Ti3GaSr in #107 was studied in ML-r²SCAN, where its unscreened intraband plasma energy equals 2.25 eV.

Within ML-r²SCAN, Ti5Ag3 in I-43m is found to have an unscreened intraband plasma energy of 2.32 eV.

Within ML-r²SCAN, CaRhCr in P21/c is found to have an unscreened intraband plasma energy of 2.26 eV.

Within ML-r²SCAN+rVV10, InAgHg2TeSe3 in P-6m2 is found to have an unscreened intraband plasma energy of 1.43 eV.

Within ML-r²SCAN, HfCu3Si2 in C2/m is found to have an unscreened intraband plasma energy of 3.96 eV.

IrLa4AsSe2 in #10 was studied in ML-r²SCAN+rVV10, where its unscreened intraband plasma energy equals 2.33 eV.

Within ML-r²SCAN, La2Y3Zr2Ti3Si10Ru5 in #57 is found to have an unscreened intraband plasma energy of 1.98 eV.

Within ML-r²SCAN, Au3FeHf3 in #63 is found to have an unscreened intraband plasma energy of 2.99 eV.

Rh2PtIr3Ga6Ca3 in #119 was studied in ML-r²SCAN, where its unscreened intraband plasma energy equals 3.86 eV.

Nb4PdTe8 in #194 was studied in ML-r²SCAN, where its unscreened intraband plasma energy equals 2.02 eV.

Ni10LaY in #47 was studied in ML-r²SCAN, where its unscreened intraband plasma energy equals 3.83 eV.

Within ML-r²SCAN, Li5P in P-62m is found to have an unscreened intraband plasma energy of 3.04 eV.

Within ML-r²SCAN, WCo5Al4 in P4/mmm is found to have an unscreened intraband plasma energy of 3.77 eV.

Within ML-r²SCAN, V6CO in #163 is found to have an unscreened intraband plasma energy of 2.21 eV.

Within ML-r²SCAN, SnRh3Ca3 in #63 is found to have an unscreened intraband plasma energy of 2.85 eV.

Within ML-r²SCAN, Ta4ZnIr3W2 in P-31m is found to have an unscreened intraband plasma energy of 3.69 eV.